Machine-learning estimates, not calculations

Q: What does estimated HSE06 give for the nearest-neighbour configuration of Cl substituting for O and the Y monovacancy in cubic Y2O3 in Ia-3?
A: The binding energy (positive if they attract) (Cl_O(+1) + v_Y(+1) → Cl_O–v_Y(+2)) is 2.28 eV.

Q: What does ML-estimated HSE06 give for As interstitial carrying total charge +1 in wurtzite AlN?
A: The diffusion barrier is 1.26 eV.